Surrogate-model predictions

ML-estimated HSE06 gives the Nb_In-Re_In complex in zinc-blende InP [F-43m] a stabilization energy of the pair in Nb_In(0) + Re_In(+1) → Nb_In–Re_In(+1) of 0.3 eV. estimated HSE06 gives C substituting for O next to P replacing a Ga atom in β-Ga2O3 a binding energy (attraction positive) for C_O(0) + P_Ga(+2) → C_O–P_Ga(+2) of 0.8 eV. surrogate HSE06 predicts that the Sb_Zn-V_Zn pair in charge state -1 in ZnSe [F-43m] (zinc-blende) has a diffusion barrier of 1.58 eV. estimated HSE06 gives diffusing Te interstitials in the +6 charge state in SnO (tetragonal) a migration enthalpy of 1.95 eV. ML-predicted HSE06 gives K on the Ga sublattice and Be substituting for Ga side by side in CuAu-type InGaAs2 (an ordered alloy) a neutral binding energy of 0.61 eV. ML-predicted HSE06 gives a complex of a vacancy on the O sublattice and the Be interstitial at nearest-neighbour separation in ZrSiO4 [I41/amd] (remark: shallow levels aren't counted) a thermodynamic charge transition level (+2/0) from the valence band of 4.71 eV. ML-predicted HSE06 gives a nearest-neighbor pair of a Sc atom occupying an Al site and Be in place of one Al atom in B3 AlAs a complex binding energy with E_F at mid-gap of 0.06 eV. ML-HSE06 gives the Ag_Hf-Ta_Hf pair in HfZrO4 [Pc] (an ordered alloy) (remark: shallow levels aren't counted) a charge transition level (-3/-4) below the conduction band minimum of 0.17 eV. surrogate HSE06 gives the first-neighbour pair formed by the F interstitial and Mg occupying one C site in C [Fd-3m] (remark: shallow levels aren't counted) a transition level above valence band (0/-1) of 1.85 eV. ML-predicted HSE06 predicts that aluminum replacing a silicon atom paired with a rhenium atom occupying a silicon site in α-quartz SiO2 has a fixed-charge binding energy (q = +2) of 1.94 eV. ML-estimated HSE06 predicts that a nearest-neighbor pair of a Cu_i interstitial and a Cd atom occupying a Zn site in sphalerite (ZnS) has an energy released by the reaction Cd_Zn(0) + Cu_i(+1) → Cd_Zn–Cu_i(+1) of 0.22 eV. surrogate HSE06 gives the Re_Hf-V_Hf pair in monoclinic HfO2 (remark: shallow levels aren't counted) a +2/-1 ionization level above the VBM of 1.24 eV. ML-predicted HSE06 predicts that Zr on Zn's site next to interstitial K in wurtzite ZnO [P63mc] (remark: shallow levels aren't counted) has a +3/+2 charge-state transition energy above the VBM of 2.48 eV. ML-HSE06 gives the Ca_Ti-Se_O pair in anatase TiO2 (remark: shallow levels aren't counted) a E(+6/+4) − E_VBM of 1.17 eV. ML-estimated HSE06 predicts that an extra Ni atom between lattice sites paired with an interstitial H atom at nearest-neighbour distance in zircon-type HfSiO4 has a binding energy (positive if they attract) (H_i(-1) + Ni_i(0) → H_i–Ni_i(-1)) of 0.46 eV. ML-HSE06 predicts that Al on Ga's site next to Cu on Ga's site in wurtzite GaN [P63mc] (remark: shallow levels aren't counted) has a transition level above valence band (0/-1) of 0.71 eV. surrogate HSE06 predicts that Li at a site normally held by Mo and the Mo vacancy side by side in molybdenite (MoS2) [P63/mmc] has a binding energy for all-neutral constituents of 2.1 eV. ML-predicted HSE06 gives the B_In-Cr_i complex in InGaZnO4 [P2/m] (an ordered alloy) a binding energy of the complex formed via B_In(0) + Cr_i(+1) → B_In–Cr_i(+1) of 1.17 eV. ML-estimated r2SCAN gives the interstitial Hf atom, q = +2 in SiC (3C) a hopping barrier for long-range diffusion of 1.92 eV. ML-r2SCAN gives the Si_Te–V_Te complex with charge 0 in zinc-blende CdTe a migration barrier of 1.32 eV. ML-estimated HSE06 gives the first-neighbour pair formed by a single Ni interstitial and F at a site normally held by O in monoclinic ZrO2 a defect-pair binding energy for F_O(+1) + Ni_i(+1) → F_O–Ni_i(+2) of -0.16 eV. surrogate HSE06 predicts that the nearest-neighbour pair of the Mn interstitial and Zr on the Si sublattice in β-Si3N4 (remark: shallow levels aren't counted) has a transition level for -2/-3 relative to the VBM of 5.67 eV. surrogate HSE06 gives F substituting for Ge adjacent to interstitial Cr in germanium a binding energy (positive if they attract) (between neutral defects) of 2.08 eV. surrogate HSE06 gives the Cu_Ga-Sr_Ga pair in zinc-blende GaAs (remark: shallow levels aren't counted) a E_C − ε(+1/0) of 1.31 eV.